Estimated by a model fitted to DFT

Calculations on vacancy-mediated As_O (V_O partner) [-1] in Al2O3 in R-3c (corundum) with ML-predicted HSE06 yield a diffusion barrier of 4.75 eV.

Calculations on the +3 state of As on O moving with a neighbouring V_O in ZrO2 in P21/c (monoclinic) with ML-r2SCAN yield a kinetic barrier to long-range diffusion of 2.59 eV.

With ML-estimated r2SCAN, we obtain for substitutional K on the Si sublattice diffusing with a Si vacancy, q = -2 in SiC in P63mc (4H) a migration barrier of 3.55 eV.

With ML-estimated HSE06, we obtain for As migration by the interstitial mechanism in YOF in R-3m (rhombohedral, charge -1) an activation energy for migration of 1.14 eV.

Calculations on I migration by the vacancy mechanism in TiO2 in I41/amd (anatase, on O's site, paired with a vacancy of O, charge +1) with ML-estimated r2SCAN yield a migration enthalpy of 2.83 eV.

With surrogate r2SCAN, we obtain for Cl_O–V_O pair with charge +1 in bixbyite Y2O3 a kinetic barrier to long-range diffusion of 2.76 eV.

Calculations on the +3 state of the Sb interstitial in WS2 (bulk 2H) with ML-predicted HSE06 yield a migration energy of 1.48 eV.

Calculations on N_i, q = +3 in rock-salt MgO with estimated HSE06 yield a hopping barrier for long-range diffusion of 1.43 eV.